Zr2Co3Pd (space group R-3m) by ML-DFT (r2SCAN) -> bulk modulus 159 GPa
bilayer SrI2(H2O)2 by ML-r2SCAN+rVV10 (remark: this method failed a lab check) -> work of separation 0.408 J/m²
InNbO4 (space group C2/m), (010) surface by ML-DFT (r2SCAN) -> surface energy 0.83 J/m2
ZnP₂ (space group P4₃2₁2), C incorporated on the P sublattice by ML-hybrid DFT (HSE06) (remark: further charges may be stable) -> transition level above valence band (+1/0) 0.27 eV
BeY₂Ge₂O₈ (space group I4₁/acd), (001) face by ML-DFT (r2SCAN) -> surface energy 1.35 J/m2
RhTaO4 (space group P3), O migration by the vacancy mechanism, charge: -2, path: the easiest by ML-r2SCAN on a learned potential's paths -> migration barrier 1.33 eV
CdMgSe₂ (space group R3m), Mg vacancy hopping, ion charge: 2, path: the easiest by ML-r2SCAN+rVV10 on a learned potential's paths -> migration barrier 0.91 eV
Pd₆Cu₂B (space group Fm3̄m), (331) face by ML-DFT (r2SCAN) -> work function 4.76 eV